Output of a DFT surrogate (not first-principles results):

According to ML-r2SCAN meta-GGA, Ba12ZnIn3Ir8 in P-3, no. 147 has a DOS at the Fermi level of 0.556 per eV per atom.
According to ML-r2SCAN meta-GGA, MnNi4Sn in C2/m has a largest sphere-integrated spin magnetic moment of 3.59 μB.
According to ML-r2SCAN+SOC, AgCSO3F3 in R-3, no. 148 has a spin-splitting parameter α of the valence band of 0.0000 eV Å.
At the ML-r2SCAN shifted to the HSE06 gap level, Y2CrN3 in C2/m, no. 12 shows an estimated onset energy in excess of the band gap E_g of 0.218 eV.
At the ML-r2SCAN meta-GGA level, HfMnCu4 in F-43m, no. 216 shows an interband ε_2 at 0.5 eV of 76.
At the ML-r2SCAN+rVV10 level, Dy(0001)/V(100) shows a contact potential difference Φ(Dy) − Φ(V) of -0.50 eV.
According to ML-r2SCAN shifted to the HSE06 gap, LiSr2ReN4 in C222, no. 21 has a birefringence Δn at 589 nm of 0.058.
At the ML-r2SCAN meta-GGA level, K3AgPtO4 in C2/c, no. 15 shows an atomization energy per atom with SOC of 3.51 eV atom⁻¹.